ScP3O9 (Cc)
functional: ML-r²SCAN
estimated least direct gap slope with log volume: -3.47 eV

trigonal Al2Se9SiSr4 (P-3m1)
functional: ML-r²SCAN+rVV10
estimated least direct gap slope with log volume: 0.47 eV

Co3Tb2Si3O12 (Ia-3d)
functional: ML-r²SCAN+U
remark: 4f levels left out
estimated least direct gap slope with log volume: -0.25 eV

monoclinic C12H12CaN10O2 (P2_1/c)
functional: ML-r²SCAN+rVV10
estimated least direct gap slope with log volume: 0.96 eV

monoclinic Ag2F4O2W (C2/m)
functional: ML-r²SCAN+rVV10
estimated least direct gap slope with log volume: 1.75 eV

trigonal ordered Be2In2Te2.5S2.5 (P-3m1)
functional: ML-r²SCAN+rVV10
estimated least direct gap slope with log volume: 0.56 eV

triclinic CrO24Sb2Ti3V6 (P1)
functional: ML-r²SCAN+U
estimated least direct gap slope with log volume: 0.45 eV

triclinic C10H5BrO3 (P-1)
functional: ML-r²SCAN+rVV10
estimated least direct gap slope with log volume: 1.45 eV

orthorhombic GeKLiO3 (Pna2_1)
functional: ML-r²SCAN
estimated least direct gap slope with log volume: -3.57 eV

orthorhombic In6Mg4O13 (Iba2)
functional: ML-r²SCAN
estimated least direct gap slope with log volume: -3.73 eV

orthorhombic ordered NaCu3I2.8Br4.2 (Pbcn)
functional: ML-r²SCAN
estimated least direct gap slope with log volume: 0.47 eV

NiFeAlO4 (P4122)
functional: ML-r²SCAN+U
estimated least direct gap slope with log volume: 0.88 eV

rhombohedral O11Ti4Yb2 (R3m)
functional: ML-r²SCAN
estimated least direct gap slope with log volume: -1.31 eV

monoclinic CdCuO6Se2 (P2_1/c)
functional: ML-r²SCAN
estimated least direct gap slope with log volume: 0.19 eV

triclinic AsMg4PS (P-1)
functional: ML-r²SCAN
estimated least direct gap slope with log volume: -0.51 eV

Y11Er5Se8O16 (P21)
functional: ML-r²SCAN
remark: 4f levels left out
estimated least direct gap slope with log volume: 0.27 eV

rhombohedral FeNbO8Zr2 (R3c)
functional: ML-r²SCAN+U
estimated least direct gap slope with log volume: -1.44 eV

hexagonal Ba2CuMg2Sb3 (P6_3/mmc)
functional: ML-r²SCAN
estimated least direct gap slope with log volume: -0.10 eV

Sr4H10C16SO11 (I41/a)
functional: ML-r²SCAN+rVV10
estimated least direct gap slope with log volume: 0.82 eV

monoclinic Al2Ca7Fe14O36P2 (Cm)
functional: ML-r²SCAN
estimated least direct gap slope with log volume: 0.06 eV

monoclinic H5IrN10O3 (C2/c)
functional: ML-r²SCAN+rVV10
estimated least direct gap slope with log volume: 0.76 eV

monoclinic C10H12AgN2O8S2 (P2_1/c)
functional: ML-r²SCAN+rVV10
estimated least direct gap slope with log volume: 1.09 eV

Ca3Ga2N4 (P21/c)
functional: ML-r²SCAN
estimated least direct gap slope with log volume: -5.33 eV

triclinic Ag2O7Te2 (P-1)
functional: ML-r²SCAN
estimated least direct gap slope with log volume: 0.17 eV

monoclinic CaO17Si5Y4 (P2_1/m)
functional: ML-r²SCAN
estimated least direct gap slope with log volume: -4.07 eV

cubic Rb2S (Fm-3m)
functional: ML-r²SCAN+rVV10
estimated least direct gap slope with log volume: -3.08 eV

monoclinic As3BiPb3S8Te2 (Cm)
functional: ML-r²SCAN+rVV10
estimated least direct gap slope with log volume: 2.26 eV

orthorhombic Gd2Mg2Nb2O11Zn (Immm)
functional: ML-r²SCAN
estimated least direct gap slope with log volume: 0.00 eV

monoclinic BeCuGaSe3 (Cc)
functional: ML-r²SCAN
estimated least direct gap slope with log volume: -5.27 eV

orthorhombic S4SrTl2 (Fddd)
functional: ML-r²SCAN
estimated least direct gap slope with log volume: -0.95 eV

monoclinic C4H8I2MgO8 (P2_1/c)
functional: ML-r²SCAN+rVV10
estimated least direct gap slope with log volume: 1.44 eV

C14H6CuO7 (C2221)
functional: ML-r²SCAN+rVV10
estimated least direct gap slope with log volume: 0.21 eV